1. cubic HfTaCu17Pd3 (F-43m, no. 216): ML-DFT-r2SCAN modulus of the electron spin polarization P(EF) 3.1 %
2. orthorhombic MoP3Rh3W2 (Pnma, no. 62): ML-DFT-r2SCAN modulus of the electron spin polarization P(EF) 1.5 %